Neural-network predictions for real and hypothetical materials (not first-principles results):

Calculations on Si(001) contacted by Nb₃Rh with ML-r2SCAN with HSE06 band edges (remark: this method failed a lab check) yield an E_c − E_F at the interface of 0.43 eV.
Calculations on 4H-SiC(0001̄) contacted by SrGe with ML-r2SCAN with HSE06 band edges (remark: this method failed a lab check) yield an E_c − E_F at the interface of 2.51 eV.